Surrogate-model predictions

* hexagonal VB2(10-12) on orthorhombic TaB(001): surrogate r²SCAN+rVV10 work per unit area to separate the interface into two free surfaces 4.68 J m⁻²
* tetragonal Hf2Ge(112) on tetragonal Pt2Si(101): surrogate r²SCAN+rVV10 work per unit area to separate the interface into two free surfaces 3.8 J m⁻²
* cubic SmRh(110) on trigonal GeO2(10-11): surrogate r²SCAN+rVV10 (remark: this method failed a lab check: work of separation) work per unit area to separate the interface into two free surfaces 2.87 J m⁻²
* rhombohedral Ni3S2(10-11) on cubic TbHg(110): surrogate r²SCAN+rVV10 work per unit area to separate the interface into two free surfaces 2.31 J m⁻²
* monoclinic NbTe2(10-1) on orthorhombic Co2Si(001): surrogate r²SCAN+rVV10 work per unit area to separate the interface into two free surfaces 1.6 J m⁻²
* monoclinic TaSe3(10-1) on cubic ZnTe(110): surrogate r²SCAN+rVV10 (remark: this method failed a lab check: work of separation) work per unit area to separate the interface into two free surfaces 0.18 J m⁻²
* Pm-3m SrTiO3(110) on Fm-3m RbCl(100): surrogate r²SCAN+rVV10 work per unit area to separate the interface into two free surfaces 0.44 J m⁻²
* tetragonal SrMoO4(101) on cubic LiBr(100): surrogate r²SCAN+rVV10 work per unit area to separate the interface into two free surfaces 0.42 J m⁻²
* Fm-3m Cu(100) on I41/amd CaCrO4(110): surrogate r²SCAN+rVV10 (remark: this method failed a lab check: work of separation) work per unit area to separate the interface into two free surfaces 0.9 J m⁻²
* P42/nmc HfO2(100) on C2/c BiVO4(010): surrogate r²SCAN+rVV10 work per unit area to separate the interface into two free surfaces 1.05 J m⁻²
* tetragonal Mo5Si3(101) on hexagonal Tm(10-10): surrogate r²SCAN+rVV10 work per unit area to separate the interface into two free surfaces 3.51 J m⁻²
* P-3m1 Hf2N2S(01-11) on P-3m1 ZrS2(0001): surrogate r²SCAN+rVV10 work per unit area to separate the interface into two free surfaces 0.37 J m⁻²
* hexagonal Er(10-10) on cubic NaH(100): surrogate r²SCAN+rVV10 (remark: this method failed a lab check: work of separation) work per unit area to separate the interface into two free surfaces 0.81 J m⁻²
* cubic RuAl(100) on orthorhombic Cr3C2(001): surrogate r²SCAN+rVV10 work per unit area to separate the interface into two free surfaces 5.42 J m⁻²
* cubic Rb2TeCl6(100) on tetragonal KAlF4(001): surrogate r²SCAN+rVV10 work per unit area to separate the interface into two free surfaces 0.12 J m⁻²
* orthorhombic YGe(010) on monoclinic CuNbO3(110): surrogate r²SCAN+rVV10 (remark: this method failed a lab check: work of separation) work per unit area to separate the interface into two free surfaces 1.85 J m⁻²
* P63/mmc Zn(0001) on Fm-3m NiSi2(111): surrogate r²SCAN+rVV10 work per unit area to separate the interface into two free surfaces 1.63 J m⁻²
* orthorhombic Ba3P4(110) on orthorhombic BiCuS2(001): surrogate r²SCAN+rVV10 work per unit area to separate the interface into two free surfaces 0.92 J m⁻²
* P-31c Ti3O(0001) on P63/mmc Ti2InN(0001): surrogate r²SCAN+rVV10 work per unit area to separate the interface into two free surfaces 4.55 J m⁻²
* I4/mcm W5Si3(100) on P42/mnm Bi2MgO6(100): surrogate r²SCAN+rVV10 (remark: this method failed a lab check: work of separation) work per unit area to separate the interface into two free surfaces 4.91 J m⁻²
* tetragonal YSi2(001) on monoclinic Ga2Se3(010): surrogate r²SCAN+rVV10 (remark: this method failed a lab check: work of separation) work per unit area to separate the interface into two free surfaces 0.65 J m⁻²
* P-3m1 SiTe2(01-11) on I4/mmm TaNi2(001): surrogate r²SCAN+rVV10 work per unit area to separate the interface into two free surfaces 3.1 J m⁻²
* cubic Cu(100) on hexagonal Sc5Ge3(10-11): surrogate r²SCAN+rVV10 work per unit area to separate the interface into two free surfaces 2.51 J m⁻²
* tetragonal MoSi2(001) on cubic Mo3Al2C(100): surrogate r²SCAN+rVV10 work per unit area to separate the interface into two free surfaces 3.83 J m⁻²
* trigonal Ag2F(10-10) on tetragonal CaCrO4(101): surrogate r²SCAN+rVV10 (remark: this method failed a lab check: work of separation) work per unit area to separate the interface into two free surfaces 1.09 J m⁻²
* trigonal La2O3(0001) on trigonal Pr2O3(0001): surrogate r²SCAN+rVV10 work per unit area to separate the interface into two free surfaces 2.19 J m⁻²
* Rh(001) coating on B-terminated AlB2(0001) (aluminium diboride type): surrogate r²SCAN+rVV10 (remark: this method has passed no lab check, and failed one on pairs that react) reversible work per unit area to separate the interface into two free surfaces 4.61 J m⁻²
* orthorhombic LaRh(010) on cubic MgAl2O4(100): surrogate r²SCAN+rVV10 (remark: this method failed a lab check: work of separation) work per unit area to separate the interface into two free surfaces 2.21 J m⁻²
* Fd-3m Si(111) on P-3m1 BaMg2As2(0001): surrogate r²SCAN+rVV10 work per unit area to separate the interface into two free surfaces 1.41 J m⁻²
* cubic YbPd(110) on SiC(110) (F-43m): surrogate r²SCAN+rVV10 (remark: this method failed a lab check: work of separation) work per unit area to separate the interface into two free surfaces 2.48 J m⁻²
* orthorhombic Bi2SiO5(100) on tetragonal ZnGa2Se4(100): surrogate r²SCAN+rVV10 work per unit area to separate the interface into two free surfaces 0.78 J m⁻²
* cubic ZrMo2(100) on cubic Au(100): surrogate r²SCAN+rVV10 work per unit area to separate the interface into two free surfaces 4.08 J m⁻²